# A fitted model's guesses (not first-principles results)

- crystalline Ta3HfN4 on amorphous HfO2 with 2 O/nm² between them: ML-r2SCAN (remark: a learned potential made the glass) work of adhesion W_ad for rigid separation 2.30 J/m^2
- a-ZrO₂ covered by Nb₃Sr: ML-r2SCAN (remark: a learned potential made the glass) work of adhesion W_ad for rigid separation 2.75 J/m^2
- a-ZrO₂ covered by CrRu: ML-r2SCAN (remark: a learned potential made the glass) work of adhesion W_ad for rigid separation 2.72 J/m^2
- a-Al₂O₃ covered by Hf₃Sc, interfacial oxygen 2 nm⁻²: ML-r2SCAN (remark: a learned potential made the glass) work of adhesion W_ad for rigid separation 3.70 J/m^2
- a-Al₂O₃ covered by crystalline Ti₃Tl: ML-r2SCAN (remark: a learned potential made the glass) work of adhesion W_ad for rigid separation 2.95 J/m^2
- a-HfO₂ covered by crystalline Zr₃W, interfacial oxygen 2 nm⁻²: ML-r2SCAN (remark: a learned potential made the glass) work of adhesion W_ad for rigid separation 3.67 J/m^2
- a-SiO₂ covered by CuHf: ML-r2SCAN (remark: a learned potential made the glass) work of adhesion W_ad for rigid separation 2.10 J/m^2
- a-Al₂O₃ covered by Au₃La: ML-r2SCAN (remark: a learned potential made the glass) work of adhesion W_ad for rigid separation 1.70 J/m^2